Neural-network predictions for real and hypothetical materials (not simulated directly)

ML-DFT-r2SCAN run on SnGeAsPd3 in No. 12 finished: localized surface plasmon resonance quality factor −ε1/ε2 at 633 nm = 0.40
ML-DFT-r2SCAN run on CaLaAg4Pt2 in No. 38 finished: localized surface plasmon resonance quality factor −ε1/ε2 at 633 nm = 0.25